Estimates for ideal, clean interfaces

crystal	functional	remark	result
Pm-3m TaIr<sub>3</sub>(100) on top of Fm-3m Co<sub>2</sub>FeAl(110)	ML-predicted r2SCAN+rVV10	-	work of interfacial separation 5.34 J/m2
P63/mmc Cr2AlC(10-10) on P42/mnm MnO2(100)	ML-predicted r2SCAN+rVV10	this method failed a lab check: work of separation	work of interfacial separation 2.22 J/m2
Fm-3m LaTe(100) on top of C2/m Y<sub>2</sub>Si<sub>2</sub>O<sub>7</sub>(010)	ML-predicted r2SCAN+rVV10	this method failed a lab check: work of separation	work of interfacial separation 0.82 J/m2
film of Ba(110) on anatase-structured TiO<sub>2</sub>(101)	ML-predicted r2SCAN+rVV10	this method failed a lab check: a work of adhesion's change between two substrates	work of separation (WoS) 1.79 J/m2
P-62m TaN(10-11) on I41md TaAs(103)	ML-predicted r2SCAN+rVV10	-	work of interfacial separation 2.07 J/m2
Fm-3m ScSb(100) on top of P4<sub>1</sub>2<sub>1</sub>2 Ti<sub>5</sub>Si<sub>4</sub>(001)	ML-predicted r2SCAN+rVV10	-	work of interfacial separation 1.82 J/m2
Cmcm NbB(111) on top of P6<sub>3</sub>/mmc Nb<sub>4</sub>AlC<sub>3</sub>(0001)	ML-predicted r2SCAN+rVV10	-	work of interfacial separation 5.04 J/m2
Pnma TiSi(110) on Pnnm CaCl2(110)	ML-predicted r2SCAN+rVV10	this method failed a lab check: work of separation	work of interfacial separation 0.51 J/m2
Pmmn TaNi<sub>3</sub>(100) on top of Im-3m Ta(110)	ML-predicted r2SCAN+rVV10	-	work of interfacial separation 5.16 J/m2
F-43m GaAs(110) on top of R-3m Cs<sub>2</sub>O(0001)	ML-predicted r2SCAN+rVV10	-	work of interfacial separation 0.31 J/m2
Pm-3m ThRh<sub>3</sub>(100) on top of P-6m2 WN(10-12)	ML-predicted r2SCAN+rVV10	-	work of interfacial separation 5.68 J/m2
Fd-3m LaRh<sub>2</sub>(100) on top of R-3m HgIn(01-12)	ML-predicted r2SCAN+rVV10	-	work of interfacial separation 2.45 J/m2
R-3m LiPb(01-12) on top of I4/mcm Mo<sub>5</sub>Si<sub>3</sub>(110)	ML-predicted r2SCAN+rVV10	-	work of interfacial separation 2.03 J/m2
P-6m2 LiPd(0001) on top of Pnma ZrPtGe(100)	ML-predicted r2SCAN+rVV10	-	work of interfacial separation 3.73 J/m2
Pnma Ni<sub>2</sub>Ge(100) on top of Fm-3m ThSe(100)	ML-predicted r2SCAN+rVV10	-	work of interfacial separation 2.13 J/m2
Fm-3m Ni(110) on top of P6<sub>3</sub>/mmc C(0001)	ML-predicted r2SCAN+rVV10	-	work of interfacial separation 0.86 J/m2
Fm-3m VN(100) on R-3m Pt3Te4(0001)	ML-predicted r2SCAN+rVV10	-	work of interfacial separation 0.84 J/m2
Pm-3m Pd<sub>3</sub>Sn(111) on top of Fd-3m YNi<sub>2</sub>(111)	ML-predicted r2SCAN+rVV10	-	work of interfacial separation 3.22 J/m2
Pa-3 RuS<sub>2</sub>(100) on top of Pm-3m SrTiO<sub>3</sub>(100)	ML-predicted r2SCAN+rVV10	-	work of interfacial separation 0.93 J/m2
I4<sub>1</sub>/amd Sn(110) on top of Pmna PdP<sub>2</sub>O<sub>6</sub>(010)	ML-predicted r2SCAN+rVV10	this method failed a lab check: work of separation	work of interfacial separation 0.68 J/m2
Pm-3m SrHg(100) on top of Fm-3m Co<sub>2</sub>MnSi(211)	ML-predicted r2SCAN+rVV10	-	work of interfacial separation 2.37 J/m2
Im-3m Ta(110) on top of P6<sub>3</sub>/mmc MoS<sub>2</sub>(0001)	ML-predicted r2SCAN+rVV10	this method failed a lab check: work of separation	work of interfacial separation 1.84 J/m2
Fm-3m DyH2(111) on Cmcm ScSi(010)	ML-predicted r2SCAN+rVV10	-	work of interfacial separation 1.49 J/m2
I4/mmm TiAl<sub>3</sub>(101) on top of Pa-3 RuTe<sub>2</sub>(100)	ML-predicted r2SCAN+rVV10	this method failed a lab check: work of separation	work of interfacial separation 2.25 J/m2
Fddd TiGe2(001) on P-3m1 SiTe2(10-10)	ML-predicted r2SCAN+rVV10	-	work of interfacial separation 1.23 J/m2
P6/mmm TiB<sub>2</sub>(10-12) on top of P6<sub>3</sub>/mmc Ti<sub>3</sub>SiC<sub>2</sub>(10-12)	ML-predicted r2SCAN+rVV10	-	work of interfacial separation 4.55 J/m2
I4/mmm Bi<sub>2</sub>O<sub>2</sub>Te(112) on top of Fd-3m Ge(110)	ML-predicted r2SCAN+rVV10	-	work of interfacial separation 0.91 J/m2
P6<sub>3</sub>/mmc MnTe(10-10) on top of R-3m Sr<sub>2</sub>NBr(0001)	ML-predicted r2SCAN+rVV10	-	work of interfacial separation 0.82 J/m2
I4/mcm Zr<sub>2</sub>Si(101) on top of I-4 ZnGa<sub>2</sub>Se<sub>4</sub>(100)	ML-predicted r2SCAN+rVV10	this method failed a lab check: work of separation	work of interfacial separation 1.76 J/m2
Fd-3m YIr<sub>2</sub>(111) on top of Pm-3m YAg(110)	ML-predicted r2SCAN+rVV10	-	work of interfacial separation 2.89 J/m2
P6<sub>3</sub>/mmc Os(0001) on top of P6<sub>3</sub>/mmc Er(10-10)	ML-predicted r2SCAN+rVV10	-	work of interfacial separation 4.27 J/m2
Pnma Ca<sub>3</sub>SiO(100) on top of F-43m ZnSe(110)	ML-predicted r2SCAN+rVV10	-	work of interfacial separation 1.3 J/m2